Machine-learning estimates, not calculations

formula	method	remark	W_sep [J/m^2]
Nb3B2(110)/ZnSe2(110) stack	surrogate r2SCAN+rVV10	this method failed a lab check: work of separation	3.55
InTe(111)/Sr2Ru3O10(100) stack	surrogate r2SCAN+rVV10	-	1.26
Pb(100)/CoAl(100) stack	surrogate r2SCAN+rVV10	-	3.01
Mo2C(010)/Ni3Sn4(20-1) stack	surrogate r2SCAN+rVV10	-	3.29
Er(10-10)/ScS(100) stack	surrogate r2SCAN+rVV10	-	1.62
P63/mmc Tm(0001) on I4/mmm NbGa3(101)	surrogate r2SCAN+rVV10	-	3.17
Ti3O(10-10)/rhombohedral Al2O3(01-12) stack	surrogate r2SCAN+rVV10	this method failed a lab check: work of separation	2.71
Al(111)/CuAlS2(103) stack	surrogate r2SCAN+rVV10	this method failed a lab check: work of separation	1.11